Surrogate-model predictions

3C-SiC (#216), vacancy–Fe complex (V_C–Feᵢ) / ML-HSE06 (remark: shallow levels aren't counted) / (+2/+1) defect level below the bottom of the conduction band: 0.89 eV
α-quartz SiO₂ (#154), Br–Y complex (Br_O–Y_Si) / ML-predicted HSE06 (remark: shallow levels aren't counted) / (+1/0) defect level below the bottom of the conduction band: 6.31 eV
wurtzite GaN (#186), S–vacancy complex (S_N–V_Ga) / ML-estimated HSE06 (remark: shallow levels aren't counted) / (+1/0) defect level below the bottom of the conduction band: 2.19 eV
α-Al2O3 (R-3c), interstitial Cl next to interstitial Fe / surrogate HSE06 (remark: shallow levels aren't counted) / (+2/+1) defect level below the bottom of the conduction band: 5.15 eV
beta-Ga2O3 (C2/m), P on O's site next to a vacancy of Ga / estimated HSE06 (remark: shallow levels aren't counted) / (-2/-4) defect level below the bottom of the conduction band: 0.21 eV
HfO2 (Pca21), B on Hf's site next to Sr on Hf's site / ML-HSE06 (remark: shallow levels aren't counted) / (-3/-5) defect level below the bottom of the conduction band: 0.2 eV